Surrogate-model predictions

Calculations on As$_\text{O}$–Cu$_\text{i}$ in wurtzite zinc oxide (P6$_{3}$mc, #186) with ML-DFT-HSE06 yield a complex binding energy for As$_\text{O}^{-}$ + Cu$_\text{i}^{+}$ -> (As$_\text{O}$–Cu$_\text{i}$)$^{0}$ (positive if bound) of 1.02 eV.
With ML-predicted DFT-r2SCAN, we obtain for vacancy-mediated Ru diffusion on the C sublattice in titanium carbide (Fm$\bar{3}$m, #225) (rock-salt) a migration barrier of 4.61 eV.
Calculations on In on C's site next to O on Si's site in 4H-SiC (P63mc) with surrogate DFT-HSE06 yield a complex binding energy for Fermi level in the middle of the gap (positive if bound) of 3.16 eV.
With ML-estimated DFT-r2SCAN, we obtain for interstitial Be (Be$_\text{i}$) diffusion in zinc telluride (F$\bar{4}$3m, #216) (zinc-blende, 2+ charge state) a migration barrier of 0.59 eV.
With ML-DFT-HSE06, we obtain for As$_\text{F}$–Vac$_\text{F}$ in calcium fluoride (Fm$\bar{3}$m, #225) a complex binding energy for As$_\text{F}^{4+}$ + Vac$_\text{F}^{+}$ -> (As$_\text{F}$–Vac$_\text{F}$)$^{5+}$ (positive if bound) of -0.62 eV.
Calculations on As$_\text{O}$–F$_\text{O}$ in α-quartz silica (P3$_{2}$21, #154) with ML-DFT-HSE06 (remark: shallow levels aren't counted) yield a (+/0) thermodynamic transition level above the valence band edge of 2.19 eV.
With estimated DFT-HSE06, we obtain for B$_\text{Sn}$–Y$_\text{Sn}$ in α-tin monoxide (remark: shallow levels aren't counted) a (2+/+) thermodynamic transition level below the conduction band edge of 0.43 eV.
With surrogate DFT-HSE06, we obtain for C$_\text{S}$–Ga$_\text{Mo}$ in 2H-molybdenum disulfide (P6$_{3}$/mmc, #194) a complex binding energy for C$_\text{S}^{0}$ + Ga$_\text{Mo}^{2-}$ -> (C$_\text{S}$–Ga$_\text{Mo}$)$^{2-}$ (positive if bound) of 0.48 eV.
Calculations on In$_\text{B}$–Si$_\text{B}$ in h-boron nitride (P6$_{3}$/mmc, #194) with surrogate DFT-HSE06 (remark: shallow levels aren't counted) yield a (+/0) thermodynamic transition level below the conduction band edge of 2.29 eV.
Calculations on interstitial vanadium diffusion in SiGe (F$\bar{4}$3m, #216) (ordered zinc-blende, 1+ charge state) with ML-estimated DFT-r2SCAN yield a migration barrier of 0.99 eV.
Calculations on Al$_\text{W}$–C$_\text{S}$ in 2H-tungsten disulfide with ML-predicted DFT-HSE06 (remark: shallow levels aren't counted) yield a (−/2−) thermodynamic transition level above the valence band edge of 0.83 eV.
With ML-predicted DFT-HSE06, we obtain for Se on As's site next to a vacancy of As in CuAu-I ordered InGaAs2 (P-4m2) (an ordered alloy) (remark: shallow levels aren't counted) a (2+/0) thermodynamic transition level below the conduction band edge of 0.04 eV.
Calculations on C$_\text{As}$–W$_\text{Ga}$ in zinc-blende gallium arsenide (F$\bar{4}$3m, #216) with ML-DFT-HSE06 yield a complex binding energy for C$_\text{As}^{-}$ + W$_\text{Ga}^{2+}$ -> (C$_\text{As}$–W$_\text{Ga}$)$^{+}$ (positive if bound) of 0.67 eV.
Calculations on C$_\text{O}$–Cu$_\text{i}$ in sapphire (alumina) with ML-estimated DFT-HSE06 yield a complex binding energy for C$_\text{O}^{-}$ + Cu$_\text{i}^{+}$ -> (C$_\text{O}$–Cu$_\text{i}$)$^{0}$ (positive if bound) of 1.69 eV.
Calculations on interstitial Ga (Ga$_\text{i}$) diffusion in yttrium fluoride (Pnma, #62) (orthorhombic, 1+ charge state) with estimated DFT-HSE06 yield a migration barrier of 0.91 eV.
With ML-estimated DFT-HSE06, we obtain for Sb on Si's site next to Sn on Si's site in Si2N2O (Cmc21) (remark: shallow levels aren't counted) a (−/3−) thermodynamic transition level below the conduction band edge of 1.18 eV.